Surrogate-model predictions for known or invented materials.

ML-r2SCAN run on tetragonal ThGa10IrRh8 (space group #139) finished: density of states at the Fermi energy = 0.353 per eV per atom
ML-r2SCAN run on tetragonal Be8H3N4F (space group #122) finished: magnetization M = 0.000 μB per atom
ML-r2SCAN run on orthorhombic HfSnP2O6(P2O7) (space group #19) finished: 12 component of the elastic stiffness tensor in Voigt notation = 20 GPa
ML-r2SCAN+U run on NiInGaO4 (space group P2221) finished: net magnetization = 0.000 T
ML-r2SCAN+U run on monoclinic CuVO4 (space group #14) finished: energy offset ΔE to the next same-spin valence band = 0.014 eV
ML-r2SCAN run on hexagonal ZrAgMg (space group #186) finished: hyperbolic bandwidth = 0.000 eV
ML-r2SCAN run on cubic Zr2Ta2MnCr (space group #225) finished: interband contribution to ε_2 at 2 eV = 30.5
ML-r2SCAN+U and HSE06 run on monoclinic ordered Zr2CoSn1.5Ge0.5O7 (space group #15) finished: 33 component of the elastic stiffness tensor in Voigt notation = 136 GPa